Surrogate-model predictions for possibly hypothetical materials

We ran ML-r²SCAN and r²SCAN+rVV10 on Cu2W4S4Br2O25 (space group P-1) and found that its low-frequency dielectric constant is 10.
We ran ML-r²SCANh on YOF (space group R-3m) and found that its optical permittivity ε_opt is 3.1.
We ran ML-r²SCAN+rVV10 on C7H6N2S2 (space group P21/c) (remark: without LO-TO splitting) and found that its highest phonon wavenumber at q = 0 (without LO–TO splitting) is 3279 1/cm.
When LiBiSe2 (space group P1) is calculated with ML-r²SCAN, the electronic part of the relative permittivity at the r²SCAN level is 11.
We ran ML-r²SCAN+rVV10 with HSE06 band edges on Tl(0001) in contact with YTaO4(010) and found that its Ec − EF at the interface is 0.9 eV.
We ran ML-r²SCAN on Ti10Sb8PN2 (space group P2_1/m) and found that its estimated energy gap is 0.0 eV.
We ran ML-r²SCAN+U+rVV10 on Hf4Cu3Sn2O15 (space group R3) and found that its ΔEf is -2.6 eV/atom.
When an isolated Al solute atom in body-centered cubic tantalum is calculated with ML-r²SCAN, the enthalpy of solution from the pure element is -0.4 eV.
We ran ML-r²SCAN+rVV10 on hafnium barium oxide glass (Ba/(Hf+Ba) = 0.41) (remark: a learned potential made the glass) and found that its Young's modulus is 75 GPa.
When In0.5Ga0.5P/In0.0625Al0.9375As0.9375P0.0625 on CdS(110) is calculated with ML-HSE06 + spin-orbit coupling (remark: this method failed a lab check), the barrier height for holes going from In0.5Ga0.5P to In0.0625Al0.9375As0.9375P0.0625 is 0.1 eV.
We ran ML-r²SCAN on a (0001) slab of Ca6Au2N3Cl (space group P-3m1) and found that its E_vac − E_VBM is 4.8 eV.
When the a-HfO2/largely disordered BeW interface, with 4.5 O/nm² at the interface is calculated with ML-r²SCAN (remark: a learned potential made the glass; this method failed a lab check), the effective metal work function is 4.1 eV.
When Ag2AsO2(PO4) (space group Fmm2) is calculated with ML-r²SCAN, the electronic part of the relative permittivity at the r²SCAN level is 3.4.
When ZnO(0001)A/NaCl(100) is calculated with ML-r²SCAN+rVV10 with HSE06 band edges, the barrier height for holes going from ZnO to NaCl is 1.5 eV.
When Sr4Bi2O (space group P4/nmm) is calculated with ML-GW (G0W0@r²SCAN), the estimated energy gap is 1.7 eV.
We ran ML-r²SCAN+rVV10 with HSE06 band edges on NiSb(0001) deposited on CaZn2As2(10-11) (remark: this method failed a lab check) and found that its Ec − EF at the interface is 0.8 eV.